A fitted model's guesses (not calculations)

Calculations on PuZnCs2Se4 in P2/m, #10 with ML-r2SCAN+rVV10 shifted to the HSE06 gap yield a refractive index at 589 nm of 2.46. Calculations on Dy2Se4SO14 in P-1, #2 with ML-r2SCAN shifted to the HSE06 gap yield a refractive index at 589 nm of 1.79. With ML-r2SCAN+U shifted to the HSE06 gap, we obtain for MgSi4Se2O12 in C2, #5 a refractive index at 589 nm of 1.72. Calculations on MgSc2BiS6 in P1 with ML-r2SCAN shifted to the HSE06 gap with spin–orbit coupling yield a refractive index at 589 nm of 3.12.